Values estimated by a neural network for possibly hypothetical materials.

| Formula | Symmetry | Case | Theory | Remark | Result |
|---|---|---|---|---|---|
| Sr3Ni2Sn7 | Cmmm | (111) surface | ML-r2SCAN | - | E_vac − E_F 3.6 eV |
| film of crystalline Tl on amorphous HfO2, with 7 interfacial O atoms per nm² | - | - | ML-r2SCAN | a learned potential made the glass | unrelaxed W_ad 2.6 J/m^2 |
| HoTe(100) (Fm-3m)/Sr3V2O8(0001) (R-3m) interface | - | - | ML-r2SCAN+rVV10 | this method failed a lab check | work of separation 0.7 J/m^2 |
| Fr2UB2O7 | C2/c, #15 | - | ML-r2SCAN | - | formation energy -2.8 eV per atom |
| Mo6PtZn3N2 | R32 | - | ML-r2SCAN | - | bulk modulus K 255 GPa |
| PtCoO2(01-12) (R-3m) contact on SrO(100) (Fm-3m) | - | - | ML-r2SCAN+rVV10 with HSE06 band edges | this method failed a lab check | Schottky barrier height for electrons 3.2 eV |
| Li2Ac6MgGe4Te6Se5 | P-1 | - | ML-r2SCAN+rVV10 | - | electron effective mass m* 0.4 m_e |
| Ga9Si6Ni60Ge3As2 | I-4, #82 | - | ML-r2SCAN | - | unscreened plasma frequency 2.2 eV |
| GaP0.6875As0.3125/Al0.875In0.125P heterojunction, pseudomorphic on In0.75Al0.25As(001) | - | - | ML-HSE06+SOC | this method failed a lab check | ΔE_c (In0.125Al0.875P relative to GaAs0.3125P0.6875) 0.0 eV |
| film of Lu on amorphous HfSiO4 | - | - | ML-r2SCAN | a learned potential made the glass; this method failed a lab check | gate electrode EWF 3.7 eV |
| Ba2SrSi3Ge3 | Cmm2, #35 | - | ML-r2SCAN | - | unscreened plasma frequency 2.9 eV |
| BaAl2(P2O7)2 | P-1, #2 | I-for-O substitution (I_O) | ML-HSE06 | further charges may be stable | acceptor ionization energy (0/-) 4.9 eV |
| Ba3Tm4O9 | R-3m, #166 | vacant Ba site (Vac_Ba), in the growth that favours it most | ML-r2SCAN with HSE06 band edges | further charges may be stable | formation energy with the Fermi level at midgap -0.6 eV |
| P-3m1 BaMg2Bi2(0001) on P63/mmc YCuO2(11-20) | - | - | ML-r2SCAN+rVV10 with HSE06 band edges | - | ΔE_v (BaMg2Bi2 relative to YCuO2) 2.6 eV |
| Co2AlB2 | C2/m | (010) surface | ML-r2SCAN | - | E_vac − E_F 4.8 eV |
| PaS2I | Pmmn, #59 | - | ML-r2SCAN+rVV10 | - | electron effective mass m* 7 m_e |
| β-Al0.5In0.25Ga1.25O3/β-Ga1.25Al0.75O3 heterojunction, pseudomorphic on β-Al1.5In0.5O3(010) | - | - | an ML model of a dielectric-dependent hybrid+SOC | this method failed a lab check | ΔE_c (β-Al0.75Ga1.25O3 relative to β-Al0.5In0.25Ga1.25O3) 0.6 eV |
| amorphous Hf79W16N5 | - | - | ML-r2SCAN | a learned potential made the glass | formation energy 0.0 eV per atom |
| HfCo3Ni8Pt25 | P6_3/mmc, #194 | - | ML-r2SCAN | - | formation energy -0.2 eV per atom |
| amorphous Hf0.9La0.1O1.807N0.095 | - | - | ML-r2SCAN | a learned potential made the glass | static k value 20 |
| MoPt12Ga3 | P4/mbm | - | ML-r2SCAN | - | formation energy -0.4 eV per atom |
| CuWO3 | P-1, #2 | Cu and W on each other's sites, charge: 0 | ML-r2SCAN | - | formation energy of a close antisite pair 3.0 eV |
| Ru(0001) on a LaScO3(100) substrate | - | - | ML-r2SCAN+rVV10 with HSE06 band edges | - | Schottky barrier height for electrons 2.4 eV |
| amorphous Al0.8B0.2O0.91P0.39 on a GaN substrate | - | - | ML-r2SCAN with hybrid band edges | a learned potential made the glass; this method failed a lab check | electron barrier height 2.6 eV |
| amorphous Si79B12N9 oxide | - | - | ML-r2SCAN with HSE06's shift | a learned potential made the glass; this method failed a lab check | predicted Tauc bandgap E_g 7.3 eV |
| Lu2ZrS5 | Pnma, #62 | at 300 K | ML-r2SCAN | - | lattice contribution to thermal conductivity in the isotopically pure limit 3.1 W/mK |
| spinel cadmium aluminum selenide | - | - | ML-r2SCAN | - | electronic contribution to the dielectric constant 7.0 |
| BMn2LaO6 | R3 | - | ML-r2SCAN+U | - | effective mass (holes) 0.9 m_e |
| MnFe3Te4 | Cm | - | ML-r2SCAN+U | without LO-TO splitting | highest optical phonon frequency at Γ 228 cm⁻¹ |
| amorphous Sc6Sb20Te67S7 | - | - | an ML model of a learned potential | - | mass density ρ_m 5.7 g/cm3 |
| ZrCr2/Si(110) contact | - | - | ML-r2SCAN with HSE06 band edges | this method failed a lab check | Schottky barrier height for electrons 0.4 eV |
| Fm-3m BaF2(110) on Pnma YAlO3(001) | - | - | ML-r2SCAN+rVV10 | this method failed a lab check | work of separation 1.0 J/m^2 |